At the ML-DFT-r2SCAN level, HoKS2 in R-3m, #166 shows an E_CB2 − E_CB1 of 2.57 eV.
According to ML-r²SCAN+rVV10, FrNa2RbTe2 in P4mm, #99 has an E_CB2 − E_CB1 of 0.85 eV.
According to ML-DFT-r2SCAN, C8H16N4O5 in C2, #5 has an E_CB2 − E_CB1 of 0.09 eV.
According to ML-r²SCAN+rVV10, AgCoGaIn3Se8 in Pmc21, #26 has an E_CB2 − E_CB1 of 0.04 eV.
At the ML-DFT-r2SCAN level, Ca2Ti6S11P2 in P3 shows an E_CB2 − E_CB1 of 0.08 eV.
At the ML-DFT-r2SCAN level, GdK3O8V2 in P-3m1, #164 shows an E_CB2 − E_CB1 of 0.05 eV.
At the ML-r²SCAN+rVV10 level, C14H16O8Te in P21, #4 shows an E_CB2 − E_CB1 of 0.02 eV.
According to ML-r²SCAN+rVV10, B8H5IS3 in R32 has an E_CB2 − E_CB1 of 0.05 eV.